Calculated results with some random noise added

As on Si's site next to a vacancy of Si in zinc-blende SiGe [F-43m] (an ordered alloy) was studied in approximate HSE06 (remark: As_Si–v_Si(-1) can rearrange into a lower defect; As_Si–v_Si(-2) can rearrange into a lower defect), where its -1/-2 charge-state transition energy above the VBM equals 0.55 eV. Within approximate HSE06, a C_N substitution paired with Ge replacing a Si atom in β-Si3N4 (remark: some electrons of C_N–Ge_Si(-3) may be the host's own) is found to have a transition level for -1/-3 relative to the VBM of 5.11 eV. Within approximate HSE06, one W atom in place of a host Hf atom directly beside the Ca_Hf substitutional defect in monoclinic HfO2 is found to have a 0/-1 charge-state transition energy above the VBM of 3.54 eV. The Zr_La substitutional defect and the Hf-on-La substitution on neighbouring sites in hexagonal La2O3 was studied in approximate HSE06 (remark: a level of Hf_La–Zr_La(-1) may be missing), where its (-1/-2) level measured from the valence band maximum equals 4.78 eV. Within approximate HSE06, a vacant In site beside Li in place of one Zn atom in InGaZnO4 [P2/m] (an ordered alloy) (remark: the host may rearrange around Li_Zn–v_In(-1); Li_Zn–v_In can rearrange into a lower defect) is found to have an energy of the -1/-3 transition above the valence band top of 2.25 eV. Within approximate HSE06, the 1NN complex of Ti at a site normally held by Al with Y occupying one Al site in sapphire (Al2O3) is found to have a transition level above valence band (+2/+1) of 0.35 eV. Bi occupying one Ge site paired with the S-on-Ge substitution at nearest-neighbour distance in α-Ge was studied in approximate HSE06, where its +1/-1 thermodynamic level (from VBM) equals 0 eV. A vacant Ge site beside a Sb atom occupying a Ge site in rutile GeO2 [P42/mnm] was studied in approximate HSE06 (remark: the host may rearrange around Sb_Ge–v_Ge(0)), where its energy of the 0/-2 transition above the valence band top equals 1.91 eV. The N_O-Sr_Hf complex in HfZrO4 [Pc] (an ordered alloy) was studied in approximate HSE06, where its +2/+1 level, VBM-referenced equals 1.34 eV. Nitrogen on the oxygen site in α-quartz SiO2 was studied in approximate HSE06, where its +1/0 charge-state transition energy above the VBM equals 0.89 eV. The O_N substitutional defect and Hf occupying one Al site side by side in w-AlN was studied in approximate HSE06, where its thermodynamic charge transition level (+2/+1) from the valence band equals 4.16 eV. Ge on Y's site next to Ge on Y's site in bixbyite Y2O3 was studied in approximate HSE06, where its +2/0 thermodynamic level (from VBM) equals 3.45 eV.